{"compound": "Al6 As1 O12", "space_group": "R3̄, No. 148", "method": "ML-DFT-r2SCAN", "plasma frequency [eV]": 0.98}
{"compound": "Ag2 La4 O9 Pr1", "space_group": "I4₁/a, No. 88", "method": "ML-DFT-r2SCAN", "plasma frequency [eV]": 1.06}
{"compound": "BaSrCo2Bi2", "space_group": "I-4", "method": "ML-DFT-r2SCAN", "plasma frequency [eV]": 0.85}
{"compound": "Cu1 Si3 Y2", "space_group": "Fmmm, No. 69", "method": "ML-DFT-r2SCAN", "plasma frequency [eV]": 3.11}